Estimates for ideal, clean interfaces

{"formula": "film of Cr(110) on Sn-terminated SrSnO3(010)", "xc": "ML-r²SCAN+rVV10", "remark": "this method failed a lab check: a work of adhesion's change between two substrates", "ideal work of separation (W_sep) [J m⁻²]": 3.1}
{"formula": "Cs(110)/Na3P(10-10)", "xc": "ML-r²SCAN+rVV10", "remark": "this method failed a lab check: work of separation", "separation work [J m⁻²]": 0.18}
{"formula": "SrPd2(100)/RuS2(100)", "xc": "ML-r²SCAN+rVV10", "remark": "this method failed a lab check: work of separation", "separation work [J m⁻²]": 1.89}
{"formula": "Hf5Te4(110)/CdTe(110)", "xc": "ML-r²SCAN+rVV10", "remark": "this method failed a lab check: work of separation", "separation work [J m⁻²]": 0.48}
{"formula": "TiS2(0001)/CuRhO2(10-14)", "xc": "ML-r²SCAN+rVV10", "separation work [J m⁻²]": 0.41}
{"formula": "P-6m2 LiPd(0001) on P2/c ScNbO4(110)", "xc": "ML-r²SCAN+rVV10", "remark": "this method failed a lab check: work of separation", "separation work [J m⁻²]": 1.33}
{"formula": "Pm-3m HoHg(100) on Fm-3m ZrO2(111)", "xc": "ML-r²SCAN+rVV10", "remark": "this method failed a lab check: work of separation", "separation work [J m⁻²]": 1.99}
{"formula": "Zr5Al3C(10-10)/ZnSe(100)", "xc": "ML-r²SCAN+rVV10", "remark": "this method failed a lab check: work of separation", "separation work [J m⁻²]": 1.91}
{"formula": "Ni5Ge3(100)/BaS3(100)", "xc": "ML-r²SCAN+rVV10", "remark": "this method failed a lab check: work of separation", "separation work [J m⁻²]": 2.01}
{"formula": "CaO(100)/KF(100)", "xc": "ML-r²SCAN+rVV10", "separation work [J m⁻²]": 0.32}
{"formula": "film of Ti(0001) on La-terminated La2SiO5(010)", "xc": "ML-r²SCAN+rVV10", "remark": "this method failed a lab check: a work of adhesion's change between two substrates", "ideal work of separation (W_sep) [J m⁻²]": 1.84}
{"formula": "R-3c Ni3C(11-23) on P-3m1 PdTe2(0001)", "xc": "ML-r²SCAN+rVV10", "separation work [J m⁻²]": 2.09}
{"formula": "Sr2ZnN2(001)/CaTe(100)", "xc": "ML-r²SCAN+rVV10", "separation work [J m⁻²]": 0.54}
{"formula": "NbIr(110)/Cu3Al(100)", "xc": "ML-r²SCAN+rVV10", "separation work [J m⁻²]": 3.91}
{"formula": "Fd-3m LiZn(111) on Fm-3m Pt(111)", "xc": "ML-r²SCAN+rVV10", "separation work [J m⁻²]": 3.26}
{"formula": "Ta2C(0001)/Co2Al9(101)", "xc": "ML-r²SCAN+rVV10", "separation work [J m⁻²]": 4.48}
{"formula": "Co2MnSn(111)/SrGa4O7(110)", "xc": "ML-r²SCAN+rVV10", "remark": "this method failed a lab check: work of separation", "separation work [J m⁻²]": 2.08}
{"formula": "AgScO2(0001)/Cs2SnCl6(111)", "xc": "ML-r²SCAN+rVV10", "separation work [J m⁻²]": 0.74}
{"formula": "Ir4Si5(001)/AlGaN2(010) [wurtzite (10-10)]", "xc": "ML-r²SCAN+rVV10", "remark": "this method failed a lab check: work of separation", "separation work [J m⁻²]": 3.17}
{"formula": "P63/mmc Be(0001) on Pm-3m ScAl3(110)", "xc": "ML-r²SCAN+rVV10", "separation work [J m⁻²]": 2.41}
{"formula": "HfN(100)/TaAs(103)", "xc": "ML-r²SCAN+rVV10", "separation work [J m⁻²]": 2.14}
{"formula": "V3Sb(110)/SrSnO3(001)", "xc": "ML-r²SCAN+rVV10", "remark": "this method failed a lab check: work of separation", "separation work [J m⁻²]": 3.87}
{"formula": "Pm-3m Ti3AlC(110) on C2/m Ga2O3(100)", "xc": "ML-r²SCAN+rVV10", "remark": "this method failed a lab check: work of separation", "separation work [J m⁻²]": 2.57}
{"formula": "Ta(100)/Sn(100)", "xc": "ML-r²SCAN+rVV10", "separation work [J m⁻²]": 3.16}
{"formula": "Rh(111)/Ta3N5(001)", "xc": "ML-r²SCAN+rVV10", "remark": "this method failed a lab check: work of separation", "separation work [J m⁻²]": 2.48}
{"formula": "IrO2(101)/CoPt(001)", "xc": "ML-r²SCAN+rVV10", "separation work [J m⁻²]": 3.61}
{"formula": "Au(110)/HfC(100)", "xc": "ML-r²SCAN+rVV10", "separation work [J m⁻²]": 2.2}
{"formula": "KI(100)/ScAlO3(100)", "xc": "ML-r²SCAN+rVV10", "separation work [J m⁻²]": 0.65}
{"formula": "PrMg(110)/rhombohedral BaTiO3(11-20)", "xc": "ML-r²SCAN+rVV10", "remark": "this method failed a lab check: work of separation", "separation work [J m⁻²]": 2.19}
{"formula": "SrMoO4(001)/SrBi2Ta2O9(100)", "xc": "ML-r²SCAN+rVV10", "separation work [J m⁻²]": 1.14}
{"formula": "HfSi2(010)/Zr5Ge3(10-10)", "xc": "ML-r²SCAN+rVV10", "separation work [J m⁻²]": 4.09}
{"formula": "MgWO4(110)/Bi4Si3O12(110)", "xc": "ML-r²SCAN+rVV10", "separation work [J m⁻²]": 0.98}